# A fitted model's guesses for materials that may not exist

[ML-r²SCAN] Y₈CrMn₈Bi₇ (F-43m): bulk modulus = 61 GPa
[ML-r²SCAN] Ba₈Sr₇SO₂(O₂)₁₅ (P1): bulk modulus = 70 GPa
[ML-r²SCAN] K₂Zn₂C₁₂O₁₂·2H₂O (P2₁/c): bulk modulus = 35.1 GPa
[ML-r²SCAN] KCu₅ (P6/mmm): bulk modulus = 77 GPa
[ML-r²SCAN] Bi3Sb2Pd15Pb5Au10 (P4/mmm): bulk modulus = 109 GPa
[ML-r²SCAN] BaP2O6 (P-31m): bulk modulus = 133 GPa
[ML-r²SCAN+rVV10] Ba₂C (I4/mmm): bulk modulus = 15.6 GPa
[ML-r²SCAN] BaSc₃Au₄ (P6₃/mmc): bulk modulus = 73 GPa